crystal & symmetry & functional & result \\
\hline
Na3VAl4O10 & Pca21 & ML-r2SCAN+U & elastic anisotropy (universal index) 0.231 \\
K$_{2}$TeBr$_{6}$ & P$\bar{3}$1m, #162 & ML-r2SCAN+rVV10 and r2SCAN & dimensionless Fröhlich hole–phonon coupling constant 4.7 \\
TiTa$_{2}$B$_{6}$ & P6/mmm, #191 & ML-r²SCAN & imaginary dielectric function ε$_{2}$ (interband only) at 1.5 eV 17.6 \\
boron nitride (110) [F$\bar{4}$3m] deposited on YCuS$_{2}$ (100) [Pnma] & - & ML-r2SCAN+rVV10 & interface dipole Δ 0.11 eV \\
Se2Bi2O7 & P21 & ML-r²SCAN & estimated lowest direct bandgap including spin-orbit interaction 3.29 eV \\
Ca$_{2}$Ta$_{5}$Ni$_{9}$OsAu$_{2}$ & P4/mmm, #123 & ML-r²SCAN & spectral width of the hyperbolic regime 0.000 eV \\
N46H26Cl6 & P-1 & ML-r2SCAN+rVV10 shifted to the HSE06 gap & 589 nm birefringence 0.33 \\
WPdSi & Cmcm & ML-r²SCAN & ρ$_{0λ}$ product 15.8 ×10⁻¹⁶ Ω m² \\